Properties predicted by machine learning for known or invented materials (not calculations):

ML-r2SCAN run on La2CoIrGa4 in Cmme finished: states at Fermi level = 0.556 per eV per atom
ML-r2SCAN run on Y2Mg2Ge3 in C2/m finished: interband ε2 (0.5 eV) = 29.6